Surrogate-model predictions for real and hypothetical materials:

At the ML-r²SCAN+rVV10 level, RuSb$_{2}$ (110) with a ScAl$_{3}$ (110) overlayer, coincidence cell 2 (remark: this method failed a lab check) shows an interfacial work of separation of 1.97 J m⁻².